Values estimated by a neural network for materials that may not exist (not first-principles results).

At the ML-r2SCAN meta-GGA level, RbMgAlF6 in Imma shows an electron band mass of 0.5 m_e.